In place of calculations or measurements, all entries below give a machine-learned model's estimate of what the named method would yield. Some random noise has been added.

Modelling an interface holding H at a coverage of 0.54 ML between Ru (0001) and BaSO₄ (100) (remark: this method failed a lab check: a work of adhesion's change between two substrates) with ML-r2SCAN+rVV10, one finds that the interfacial work of separation is about 0.6 J m⁻².
What does ML-r2SCAN+rVV10 give for the work of separation (relaxed separated slabs minus the joined interface, per unit area, with the impurity on its preferred side) of Ti-terminated TiB₂ (0001) coated with Cu (111), with N at 11.2 atoms per nm² at the boundary (remark: this method has passed no lab check, and failed one on pairs that react)? 2.7 J m⁻².
The value we adopt for the ML-r2SCAN+rVV10 relaxed film-substrate work of separation of In (101) bonded to SrMoO₃ (110) with 8.1 atoms/nm² of S in between (remark: this method has passed no lab check, and failed one on pairs that react) is 1.14 J m⁻².
Evaluating the impurity-modified work of separation for a layer of Ta (110) on a substrate of MgO (110) with H impurities at 1.0e15 cm⁻² sandwiched between them (remark: this method failed a lab check: a work of adhesion's change between two substrates) with ML-r2SCAN+rVV10 gives about 1.5 J m⁻².
The table lists the ML-r2SCAN+rVV10 relaxed separation work for Pb (111) on B-terminated VB₂ (0001) with O at a dose of 8.6e14 cm^-2 trapped beneath the film (remark: this method has passed no lab check, and failed one on pairs that react) as 1.0 J m⁻².
Using ML-r²SCAN, we find that the relaxed film-substrate work of separation for an overlayer of Ru (0001) on Ti-terminated PbTiO₃ (100) with 10.7 atoms/nm² of Mg at the buried interface (remark: not checked against measurements) is 1.7 J m⁻².
The relaxed film-substrate work of separation for the Ag (111)/N-terminated Ta₂N (112̄1) interface after the addition of 0.27 ML of N (remark: not checked against measurements), according to ML-r²SCAN, is about 0.8 J m⁻².
This section concerns La (111) on VB (101) with N at 0.75 monolayer coverage where the two meet (remark: not checked against measurements), whose relaxed separation work (lower of the values for leaving the impurity on the film or on the substrate) in ML-r²SCAN is 2.1 J m⁻².
The predicted film-substrate work of separation (including relaxation, with the impurity remaining on the surface where it is more stable) for the Cu (111)/corundum-structured Al₂O₃ (112̄0) interface with 0.21 ML of B (remark: this method failed a lab check: a work of adhesion's change between two substrates), using ML-r2SCAN+rVV10, is 1.4 J m⁻².
If you need the relaxed work of separation (impurity left on the energetically preferred surface) for AgMg (110) on GaN (101̄0) with 2.0e14 S atoms per square centimetre where the two meet (remark: this method failed its lab check), ML-r2SCAN+rVV10 gives 1.23 J m⁻².
In this work, the relaxed work of separation (cost per unit area of detaching the film, with the impurity on the more favourable face) for the Au (111)/LiNbO₃ (112̄0) junction incorporating 2.4 B atoms per square nanometre (remark: this method failed a lab check: a work of adhesion's change between two substrates) at the ML-r2SCAN+rVV10 level is 1.2 J m⁻².
For the relaxed interfacial work of separation of the W (110)-on-NbN (110) interface carrying 3.6e14 atoms/cm² of F (remark: not checked against measurements), ML-r²SCAN yields about 1.3 J m⁻².
When the TiN (001)/VB (111) interface after the addition of Cr impurities at 6.7e14 cm⁻² (remark: this method has passed no lab check, and failed one on pairs that react) is treated with ML-r2SCAN+rVV10, the impurity-modified work of separation is about 2.7 J m⁻².
For the relaxed work of separation for Cu (111) on La₂SiO₅ (100) with Cl at an areal density of 6.7 nm^-2 trapped beneath the film (remark: not checked against measurements), the ML-r²SCAN value is 0.3 J m⁻².
We report the ML-r²SCAN film-substrate work of separation (including relaxation, with the impurity remaining on the surface where it is more stable) for Cd (0001) deposited over B impurities at 9.0e14 cm⁻² on B-terminated Mo₂B (001) (remark: not checked against measurements) as 0.93 J m⁻².
